ML-r²SCAN predicts that BiF7Pt (P2_1/c, No. 14) has a valence-band hole effective mass of 4.5 m_0.
ML-r²SCAN gives Al3CuHg2Li2Mg2S10 (Cc, No. 9) a valence-band hole effective mass of 3.7 m_0.
ML-r2SCAN+rVV10 predicts that C4H10O3S (P2_1/c, No. 14) has a valence-band hole effective mass of 9.3 m_0.
ML-r²SCAN predicts that cobalt thiogallate (CoGa2S4) (I-4, No. 82) has a valence-band hole effective mass of 3.21 m_0.
ML-r²SCAN gives YAgF4 (Cmmm) a valence-band hole effective mass of 4.9 m_0.
ML-r2SCAN+rVV10 predicts that F12IrSbXe (Cc, No. 9) has a valence-band hole effective mass of 29.5 m_0.
ML-r²SCAN predicts that neodymium(III) sulfide (Nd2S3) (Pnma, No. 62) has a valence-band hole effective mass of 0.92 m_0.
ML-r2SCAN+rVV10 predicts that N3O9Tl (P2_1/c, No. 14) has a valence-band hole effective mass of 11.8 m_0.
ML-r2SCAN+rVV10 gives CsKS4Y2 (P-6m2, No. 187) a valence-band hole effective mass of 1.21 m_0.
ML-r2SCAN+rVV10 predicts that I7NbSeSn2 (I-4, No. 82) has a valence-band hole effective mass of 1.03 m_0.
ML-r²SCAN gives Fe3(C4O4)2(OH)2 (C2/m) a valence-band hole effective mass of 22.3 m_0.
ML-r²SCAN gives Ba2CuMg2P3 (P6_3/mmc, No. 194) a valence-band hole effective mass of 0.55 m_0.
ML-r2SCAN+U gives Cu5F10Mn3O6 (P1, No. 1) a valence-band hole effective mass of 9.0 m_0.
ML-r²SCAN predicts that GaNbO6Sr2 (P2_1, No. 4) has a valence-band hole effective mass of 2.42 m_0.
ML-r2SCAN+U+rVV10 gives C4H12In2N2O8P2 (P-1, No. 2) a valence-band hole effective mass of 9.9 m_0.
ML-r2SCAN+rVV10 predicts that C13H13NZr2Se (P2_1, No. 4) has a valence-band hole effective mass of 5.5 m_0.